Estimates, from a fitted model

Each compound, then its ML-estimated lattice thermal conductivity [W/mK]
RbYSe2 2.76
Ta0.81CoSb0.4P0.6 5.0
Rb6GaSb3 0.374
MgTi(FeAs)2 5.4
Ba2ZrSe2Te2 1.04
Gd0.1Nd0.9Ni0.72Bi2.14 1.20
OsNiSb6 2.62
Sn2As2Te5 (P-3m1, #164) 0.59